According to ML-r²SCAN, Y and Mg on each other's sites in Y3ScMg6 in P21/m (charge: 0) has an antisite pair formation energy (nearby sites) of 0.57 eV.
According to ML-HSE06, a (103)-oriented surface of strontium sulphate in Pnma (from the bulk band edges) has an ionization potential (IP) of 8.80 eV.